Surrogate-model predictions for real and hypothetical materials

Ir2Si in Pnma / ML-LDA / bulk modulus B 325 GPa
SrGa$_{2}$O$_{4}$ (strontium gallate) in No. 11 / ML-r²SCAN / static dielectric constant κ 11.8
LiScP$_{2}$S$_{6}$ in No. 163 / ML-r²SCAN / mean linear CTE at 300 K 17.6 ppm/K
Ce(001) on LiF(110) (rock salt type) / ML-r2SCAN+rVV10 with HSE06 band edges / n-SBH 4.16 eV
ZnAl$_{2}$S$_{4}$ (zinc thioaluminate) in No. 121, (211) slab / ML-r2SCAN+D4 / ionization potential 6.64 eV
I41/amd Sn(101) on P63/mmc Zr(10-11) / ML-r2SCAN+rVV10 (remark: this method failed a lab check) / work of interfacial separation 3.00 J/m^2
Ca$_{3}$Si$_{4}$P$_{6}$ in No. 11, Pt-for-Ca substitution (Pt$_{\mathrm{Ca}}$) / ML-r2SCAN with HSE06 band edges (remark: further charges may be stable) / (1−/0) thermodynamic transition level above the valence band edge 0.57 eV
RbCu$_{3}$Se$_{2}$ in No. 164 / ML-r2SCAN+rVV10 (remark: without LO-TO splitting) / ω$_{max}$(Γ) 318 cm-1
MgFe$_{2}$(P$_{2}$O$_{7}$)$_{2}$ in No. 2 / ML-r2SCAN+U / elastic shear modulus 53 GPa
Mg2Al4Si5O18 in Cccm, interstitial H, in the growth that favours it most / ML-r2SCAN with HSE06 band edges (remark: further charges may be stable) / defect formation energy E^f for a mid-gap Fermi level 1.36 eV
Ba$_{7}$SrCu$_{8}$Cl$_{24}$ in No. 136 / ML-HSE06 / predicted bandgap energy 3.70 eV
TaHfAlNbO$_{x}$ glass (Ta:Hf:Al:Nb = 49:24:17:10) / ML-r²SCAN (remark: a learned potential made the glass) / ε(0) 16.4
junction between In$_{0.75}$Ga$_{0.25}$As and AlAs$_{0.0625}$Sb$_{0.9375}$, strained to GaSb (001) / ML-HSE06 with spin–orbit coupling (remark: this method failed a lab check) / conduction-band edge of AlAs$_{0.0625}$Sb$_{0.9375}$ above that of In$_{0.75}$Ga$_{0.25}$As 1.39 eV
InGa$_{5}$AgS$_{9}$ in No. 9, at a temperature of 300 K / ML-r²SCAN / lattice thermal conductivity κ$_{l}$ in the absence of isotopic disorder 1.09 W m-1 K-1
LaCr$_{4}$Se$_{8}$(01-18) slab in No. 166 / ML-r²SCAN / γ$_{surf}$ 0.42 J/m^2
KGaAs4 in Pnma, interstitial As / ML-HSE06 (remark: further charges may be stable) / (1−/0) thermodynamic transition level above the valence band edge 0.56 eV
AlLaNbO$_{x}$ glass (Al:La:Nb = 72:24:4) / ML-r2SCAN+rVV10 (remark: a learned potential made the glass) / modulus of elasticity in tension 115 GPa
Ca$_{7}$MnP$_{6}$ in No. 43 / ML-r²SCAN / hole mass 1.90 m0
junction between β-Al$_{0.75}$In$_{0.25}$GaO$_{3}$ and β-Al$_{0.5}$In$_{0.5}$GaO$_{3}$, strained to β-Ga$_{2}$O$_{3}$ (−201) / an ML model of a dielectric-dependent hybrid with spin–orbit coupling (remark: this method failed a lab check) / valence-band edge of β-Al$_{0.75}$In$_{0.25}$GaO$_{3}$ above that of β-Al$_{0.5}$In$_{0.5}$GaO$_{3}$ -0.37 eV
BeGa$_{4}$As$_{4}$O in No. 160, missing O atom (v$_{\mathrm{O}}$) / ML-r2SCAN+rVV10 with HSE06 band edges (remark: further charges may be stable) / (1−/0) thermodynamic transition level above the valence band edge 0.89 eV
junction between In$_{0.1875}$Al$_{0.8125}$N and InP, strained to GaN (0001) / ML-HSE06 with spin–orbit coupling (remark: this method failed a lab check) / conduction-band edge of InP above that of In$_{0.1875}$Al$_{0.8125}$N -0.67 eV
PrCd(100)/GaAs(110) interface / ML-r2SCAN+rVV10 (remark: this method failed a lab check) / work of interfacial separation 2.17 J/m^2
NaCa$_{2}$ReO$_{6}$ in No. 225 / ML-HSE06 / ion-clamped dielectric constant 3.88
HgIn$_{2}$Te$_{4}$ in No. 82 / ML-r2SCAN+rVV10 / static dielectric constant κ 14.1
GdNb$_{3}$Si$_{4}$B$_{3}$ in No. 63 / ML-r²SCAN / predicted bandgap energy 0.00 eV
Mg2CdHgTe4 in P-1 / ML-r²SCAN / formation energy -0.69 eV atom⁻¹
Sn$_{4}$Sb$_{2}$TeSe in No. 42 / ML-r2SCAN+rVV10 / formation energy -0.14 eV atom⁻¹
junction between AlAs$_{0.5}$Sb$_{0.5}$ and CdS, strained to CdS (001) / ML-HSE06 with spin–orbit coupling (remark: this method failed a lab check) / valence-band edge of AlAs$_{0.5}$Sb$_{0.5}$ above that of CdS 1.52 eV
Al-Ga-O-N glass (cation ratio Al:Ga = 66:34, N/(N+O) = 0.28) / ML-r²SCAN (remark: a learned potential made the glass) / predicted E$_{g}$ (with band tails) 2.78 eV
NiVO$_{3}$F in No. 2 / ML-r²SCAN / hole mass 5.6 m0
film of Tm$_{2}$O$_{2}$S(01-11) on Sb$_{2}$S$_{3}$(100) / ML-r2SCAN+rVV10 with HSE06 band edges (remark: 4f levels left out) / valence-band edge of Tm$_{2}$O$_{2}$S above that of Sb$_{2}$S$_{3}$ -0.51 eV
amorphous Si92Mo8 oxynitride with 21% N / ML-r²SCAN (remark: a learned potential made the glass) / ε(0) 5.33